Estimates from a network trained on simulations for real and hypothetical materials (not first-principles results)

ML-DFT (r2SCAN) predicts that Sr5Al3Cu5Mo2 in C2/c has a predicted bandgap energy of 0.00 eV.